ScCeTe₂ [P3̄m1] by ML-r2SCAN+rVV10 -> √⟨v_F²⟩ 3.29 ×10⁵ m/s
CaTi₂Al₃Ni₆ [C222] by ML-r²SCAN -> √⟨v_F²⟩ 2.91 ×10⁵ m/s
Ca₃Ga₁₁ [Immm] by ML-r²SCAN -> √⟨v_F²⟩ 7.66 ×10⁵ m/s
Cu₂Ru₃ [R3̄m] by ML-r²SCAN -> √⟨v_F²⟩ 5.36 ×10⁵ m/s
Ta₂FeCoAs₂ [P2/m] by ML-r²SCAN -> √⟨v_F²⟩ 1.92 ×10⁵ m/s
Co₂B [Pnma] by ML-r²SCAN -> √⟨v_F²⟩ 2.29 ×10⁵ m/s
Tb₆HgSe₄ [Cmcm] by ML-r2SCAN+rVV10 -> √⟨v_F²⟩ 3.36 ×10⁵ m/s
Sr₂PtS₄Ga₃ [P4̄m2] by ML-r²SCAN -> √⟨v_F²⟩ 5.24 ×10⁵ m/s
Mn₂NiSbRhC₃ [R3̄m] by ML-r²SCAN -> √⟨v_F²⟩ 3.68 ×10⁵ m/s
CaIrP [P4/nmm] by ML-r2SCAN+rVV10 -> √⟨v_F²⟩ 4.23 ×10⁵ m/s
Sr₆Ce₁₀Ga₃Si₁₇ [P3̄m1] by ML-r²SCAN -> √⟨v_F²⟩ 1.53 ×10⁵ m/s
LiTa₃NbRu₃ [Pm] by ML-r²SCAN -> √⟨v_F²⟩ 4.33 ×10⁵ m/s
Ca₃La₃In₂ [R3̄m] by ML-r²SCAN -> √⟨v_F²⟩ 2.42 ×10⁵ m/s
Sr₂ZnCu₂Ag₂Au [Pmm2] by ML-r²SCAN -> √⟨v_F²⟩ 7.22 ×10⁵ m/s
CrAu2Al [P4/mmm] by ML-r²SCAN -> √⟨v_F²⟩ 7.12 ×10⁵ m/s
Y₈Fe₁₆GeMo₈As₇ [R3̄m] by ML-r²SCAN -> √⟨v_F²⟩ 1.90 ×10⁵ m/s
Ca₈InAl₂ [Immm] by ML-r²SCAN -> √⟨v_F²⟩ 3.39 ×10⁵ m/s
Co₃Pd₁₂Zn [P4/mmm] by ML-r²SCAN -> √⟨v_F²⟩ 3.94 ×10⁵ m/s
ScRh₄Ga₃ [R3̄m] by ML-r²SCAN -> √⟨v_F²⟩ 5.38 ×10⁵ m/s
Er₂MnNb₄Si₅ [P4/mmm] by ML-r²SCAN -> √⟨v_F²⟩ 2.48 ×10⁵ m/s
YLa₄Al₅ [P4/mmm] by ML-r²SCAN -> √⟨v_F²⟩ 5.27 ×10⁵ m/s
Ir2Ba3 [Cmc21] by ML-r2SCAN+rVV10 -> √⟨v_F²⟩ 2.60 ×10⁵ m/s
ScMgPdAu [F4̄3m] by ML-r²SCAN -> √⟨v_F²⟩ 7.60 ×10⁵ m/s
Ba₂V₃Ta₄ [Fmmm] by ML-r²SCAN -> √⟨v_F²⟩ 2.33 ×10⁵ m/s
Pd₉Ba₂Sb [P4/mmm] by ML-r²SCAN -> √⟨v_F²⟩ 3.35 ×10⁵ m/s
SrNi₂B₂ [I4/mmm] by ML-r²SCAN -> √⟨v_F²⟩ 4.50 ×10⁵ m/s
ScZr₂Au [P4mm] by ML-r²SCAN -> √⟨v_F²⟩ 3.43 ×10⁵ m/s
Ag3In2Ga5 [C2/c] by ML-r²SCAN -> √⟨v_F²⟩ 8.4 ×10⁵ m/s
CuTaMn₄ [R3m] by ML-r²SCAN -> √⟨v_F²⟩ 1.74 ×10⁵ m/s
BaZnIn2Ag4PdAu4 [Cmm2] by ML-r²SCAN -> √⟨v_F²⟩ 7.26 ×10⁵ m/s
Sr₆PtB [P3̄1c] by ML-r²SCAN -> √⟨v_F²⟩ 2.64 ×10⁵ m/s
Ca₆Ge₂NS [P2₁/c] by ML-r²SCAN -> √⟨v_F²⟩ 2.01 ×10⁵ m/s